At the ML-HSE06 level, Ba35SnO36 (space group P3m1) shows an estimated energy gap of 2.53 eV.
At the ML-r2SCAN+rVV10 with HSE06 band edges level, a nitrogen atom occupying a bismuth lattice site (N_Bi) in Rb₂NaInBi₂ (space group Ibam) (in the growth environment that most promotes this defect) (remark: further charges may be stable) shows a defect formation energy E^f for a mid-gap Fermi level of 2.39 eV.